{"formula": "Cu(001) in contact with La2SiO5(−101)", "xc": "ML-r²SCAN+rVV10", "remark": "this method failed a lab check", "interfacial work of separation [J/m²]": 0.99}
{"formula": "Pt(111) in contact with Mo2C(110)", "xc": "ML-r²SCAN+rVV10", "remark": "this method failed a lab check", "interfacial work of separation [J/m²]": 4.53}
{"formula": "Cu(001) in contact with ScN(001)", "xc": "ML-r²SCAN+rVV10", "remark": "this method failed a lab check", "interfacial work of separation [J/m²]": 1.58}
{"formula": "Mo(110) on Na2O(110) (antifluorite structure)", "xc": "ML-r²SCAN+rVV10", "remark": "this method failed a lab check", "interfacial work of separation [J/m²]": 1.57}
{"formula": "Ru(0001) in contact with corundum-structured Ga2O3(0001)", "xc": "ML-r²SCAN+rVV10", "remark": "this method failed a lab check", "interfacial work of separation [J/m²]": 1.54}
{"formula": "Ni(111) in contact with Ti-terminated TiB2(0001)", "xc": "ML-r²SCAN+rVV10", "remark": "this method failed a lab check", "interfacial work of separation [J/m²]": 5.57}
{"formula": "Ni(001) in contact with Mo-terminated MoC(0001)", "xc": "ML-r²SCAN+rVV10", "remark": "this method failed a lab check", "interfacial work of separation [J/m²]": 5.24}
{"formula": "Li(110) in contact with CaF2(111)", "xc": "ML-r²SCAN+rVV10", "remark": "this method failed a lab check", "interfacial work of separation [J/m²]": 0.41}
{"formula": "NiAl(110) on LaPO4(001) (monazite structure)", "xc": "ML-r²SCAN+rVV10", "remark": "this method failed a lab check", "interfacial work of separation [J/m²]": 0.72}
{"formula": "CuAu(101) in contact with SrO(001)", "xc": "ML-r²SCAN+rVV10", "remark": "this method failed a lab check", "interfacial work of separation [J/m²]": 0.89}
{"formula": "Ag(001) in contact with TiO2-terminated SrTiO3(001)", "xc": "ML-r²SCAN+rVV10", "remark": "this method failed a lab check", "interfacial work of separation [J/m²]": 0.90}
{"formula": "Cr(110) on MoB2(10−14) (rhombohedral MoB2 structure)", "xc": "ML-r²SCAN+rVV10", "remark": "this method failed a lab check", "interfacial work of separation [J/m²]": 4.17}